Output of a DFT surrogate for real and hypothetical materials (not simulated directly)

Crystal  Space group  Method  Result
CaSc₄Ni₅  Cmme  ML-DFT (r2SCAN)  plasma frequency 4.5 eV
HfCo₅P₂  Immm  ML-DFT (r2SCAN)  plasma frequency 2.5 eV
NiCoAs2S2  P21  ML-DFT (r2SCAN)  r2SCAN plasma frequency 1.7 eV
La6RhTe2  Pmmn  ML-r2SCAN+rVV10  plasma frequency 1.9 eV